Estimates, from a fitted model

For each compound: ML-estimated total thermal conductivity [W m⁻¹ K⁻¹]; ML-estimated Debye temperature [K]
KBa₄ZnN₂Cl₅ = 0.66 202
Li0.04Na0.96Br = 1.9 219
Tb0.04Gd1.96O3 = 4.3 371
VS₁.₇₄Se₀.₂₆ = 2.6 310
KScTe₂ = 1.9 211
Li₂YYbF₈ (I4₁/a) = 3.0 402
K2Rb4LaBiBr12 = 0.34 130
K3AgTe2 = 1.1 142
RbLu(WO₄)₂ = 2.7 292
ScO₉Cl₃ = 2.3 289
Nb₃FeSe₆ (P6₃22) = 2.3 277
Rb₄PbI₆ = 0.38 103
Cu3NbS3.65Se0.35 = 3.1 289
RbCaCl₃ = 1.6 230
HfCu4.4Au0.6 = 18 299
ZnSnTe0.91As1.09 = 1.9 217